According to ML-r2SCAN, InRhSe3 [P-31m] has an electronic part of the relative permittivity at the r²SCAN level of 15.0.
At the ML-r2SCAN level, Ta in Pd at 500 K shows a free energy of grain boundary segregation of -0.06 eV.